{"formula": "monoclinic Ca2GeS4", "sg": "P2_1/c, #14", "xc": "ML-DFT-r2SCAN", "vibrational Helmholtz free energy at 298 K [meV/atom]": -8}
{"formula": "BaSr3SbRhO8", "sg": "Pmmn", "xc": "ML-DFT-r2SCAN", "vibrational Helmholtz free energy at 298 K [meV/atom]": 19}
{"formula": "monoclinic La4Hf3ZrSb4O20", "sg": "C2/m, #12", "xc": "ML-r2SCAN+rVV10", "vibrational Helmholtz free energy at 298 K [meV/atom]": 23}
{"formula": "Mo3AlN", "sg": "Cmcm", "xc": "ML-DFT-r2SCAN", "vibrational Helmholtz free energy at 298 K [meV/atom]": 20}
{"formula": "BiTiSbO6", "sg": "P-31c", "xc": "ML-DFT-r2SCAN", "vibrational Helmholtz free energy at 298 K [meV/atom]": 35}
{"formula": "rhombohedral MnPdO2", "sg": "R-3m, #166", "xc": "ML-r2SCAN+U", "vibrational Helmholtz free energy at 298 K [meV/atom]": 33}
{"formula": "orthorhombic Cs17KZn9Sn9", "sg": "Cmcm, #63", "xc": "ML-DFT-r2SCAN", "vibrational Helmholtz free energy at 298 K [meV/atom]": -91}
{"formula": "La3Nd9Ta4O28", "sg": "Pnna", "xc": "ML-DFT-r2SCAN", "vibrational Helmholtz free energy at 298 K [meV/atom]": 26}
{"formula": "rhombohedral Cd2Zr7O16", "sg": "R-3, #148", "xc": "ML-DFT-r2SCAN", "vibrational Helmholtz free energy at 298 K [meV/atom]": 38}
{"formula": "VAlO2", "sg": "R-3m", "xc": "ML-DFT-r2SCAN", "vibrational Helmholtz free energy at 298 K [meV/atom]": 58}
{"formula": "monoclinic Ca3Zr2P4", "sg": "C2/m, #12", "xc": "ML-DFT-r2SCAN", "vibrational Helmholtz free energy at 298 K [meV/atom]": -5}
{"formula": "Ca4MgAg19Te7", "sg": "I4mm", "xc": "ML-r2SCAN+rVV10", "vibrational Helmholtz free energy at 298 K [meV/atom]": -68}